ML-r²SCAN+rVV10 gives monolayer SnS2 contacted by Ru(11-20) a unrelaxed work of separation of 7.41 J/m².
ML-r²SCAN+rVV10 gives monolayer h-BN contacted by Ru(11-20) a unrelaxed work of separation of 1.19 J/m².
ML-r²SCAN+rVV10 predicts that monolayer HfSe2 contacted by ZrN(100) has a unrelaxed work of separation of 1.46 J/m².
ML-r²SCAN+rVV10 gives monolayer GaS contacted by Mo(111) a unrelaxed work of separation of 2.59 J/m².
ML-r²SCAN+rVV10 gives monolayer WSi2N4 contacted by NiSi2(110) a unrelaxed work of separation of 0.34 J/m².
ML-r²SCAN+rVV10 gives monolayer GaS contacted by TiC(100) a unrelaxed work of separation of 0.42 J/m².
ML-r²SCAN+rVV10 gives monolayer PdSe2 contacted by As(01-12) a unrelaxed work of separation of 0.35 J/m².
ML-r²SCAN+rVV10 gives monolayer ZrSe3 on Pd(100) a unrelaxed work of separation of 2.00 J/m².
ML-r²SCAN+rVV10 predicts that monolayer Bi2Se3 contacted by Tl(0001) has a unrelaxed work of separation of 0.52 J/m².
ML-r²SCAN+rVV10 predicts that monolayer arsenene contacted by Pb(111) has a unrelaxed work of separation of 0.41 J/m².
ML-r²SCAN+rVV10 predicts that monolayer InSe contacted by Re(0001) has a unrelaxed work of separation of 2.33 J/m².
ML-r²SCAN+rVV10 predicts that monolayer WSi2N4 contacted by Os(10-10) has a unrelaxed work of separation of 0.55 J/m².
ML-r²SCAN+rVV10 gives monolayer SnSe2 contacted by Pd(100) a unrelaxed work of separation of 2.59 J/m².
ML-r²SCAN+rVV10 predicts that monolayer MoSi2N4 contacted by IrTe2 has a unrelaxed work of separation of 0.29 J/m².
ML-r²SCAN+rVV10 predicts that monolayer SnS2 contacted by V(110) has a unrelaxed work of separation of 8.31 J/m².
ML-r²SCAN+rVV10 predicts that monolayer MoSe2 contacted by In(101) has a unrelaxed work of separation of 0.44 J/m².
ML-r²SCAN+rVV10 gives monolayer MoTe2 contacted by CoSi2(111) a unrelaxed work of separation of 0.42 J/m².
ML-r²SCAN+rVV10 gives monolayer MoS2 contacted by ZrSiS a unrelaxed work of separation of 0.30 J/m².
ML-r²SCAN+rVV10 predicts that monolayer ZrS2 contacted by Sn(101) has a unrelaxed work of separation of 0.47 J/m².
ML-r²SCAN+rVV10 gives monolayer BiOI contacted by NbC(100) a unrelaxed work of separation of 0.46 J/m².
ML-r²SCAN+rVV10 predicts that monolayer SnSe contacted by Ti3C2Cl2 has a unrelaxed work of separation of 0.28 J/m².
ML-r²SCAN+rVV10 predicts that monolayer WSi2N4 on Au(111) has a unrelaxed work of separation of 0.49 J/m².
ML-r²SCAN+rVV10 predicts that monolayer WS2 contacted by As(0001) has a unrelaxed work of separation of 0.27 J/m².
ML-r²SCAN+rVV10 gives monolayer BiOI on Y(0001) a unrelaxed work of separation of 1.30 J/m².
ML-r²SCAN+rVV10 gives monolayer MoTe2 contacted by Pt(110) a unrelaxed work of separation of 1.77 J/m².
ML-r²SCAN+rVV10 gives monolayer PdS2 contacted by Pt(100) a unrelaxed work of separation of 1.92 J/m².
ML-r²SCAN+rVV10 predicts that monolayer GaTe contacted by Ta(111) has a unrelaxed work of separation of 4.33 J/m².
ML-r²SCAN+rVV10 gives monolayer α-In2Se3 (tetrahedral In down) on Os(0001) a unrelaxed work of separation of 2.60 J/m².
ML-r²SCAN+rVV10 predicts that monolayer arsenene on TiSe2 has a unrelaxed work of separation of 0.27 J/m².
ML-r²SCAN+rVV10 predicts that monolayer α-In2Se3 (octahedral In down) contacted by NbS2 has a unrelaxed work of separation of 0.27 J/m².
ML-r²SCAN+rVV10 predicts that monolayer TiS3 on 1T-TaSe2 has a unrelaxed work of separation of 0.30 J/m².
ML-r²SCAN+rVV10 gives monolayer ZrNCl contacted by Cd(10-10) a unrelaxed work of separation of 0.29 J/m².